Estimates from a network trained on simulations.

Ba4N2S (Cmcm), (011) surface, from the bulk band edges / ML-r²SCAN / ionisation energy: 2.03 eV
gadolinium tungstate (Pba2), (010) surface, from the bulk band edges / ML-r²SCAN / ionisation energy: 9.19 eV
RuNiZnO4 (Cmmm), (110) surface, from the bulk band edges / ML-HSE / ionisation energy: 5.59 eV
CoLa2BaS5 (I4/mcm), (100) surface, from the bulk band edges / ML-r²SCAN / ionisation energy: 5.42 eV
Mg5Si2O8Cl2 (P2_1/c), (10-2) surface, from the bulk band edges / ML-HSE / ionisation energy: 7.72 eV
Ca4SrO5 (C2/m), (201) surface, from the bulk band edges / ML-r²SCAN / ionisation energy: 4.13 eV
Rb2In2B2P4O16(OH)2 (P-1), (001) surface, from the bulk band edges / ML-HSE / ionisation energy: 8.12 eV
Ba2MnAs2Se8 (C2/m), (310) surface, from the bulk band edges / ML-r²SCAN / ionisation energy: 5.03 eV
VMg2BiO6 (P-1), (010) surface, from the bulk band edges / ML-HSE / ionisation energy: 7.55 eV
AgBaB9O15 (R3c), (11-20) surface, from the bulk band edges / ML-r²SCAN / ionisation energy: 6.84 eV
Ga2Fe3Si3 (P-1), (010) surface, from the bulk band edges / ML-HSE / ionisation energy: 4.70 eV
Li5VO5 (Pbcm), (100) surface, from the bulk band edges / ML-HSE / ionisation energy: 6.17 eV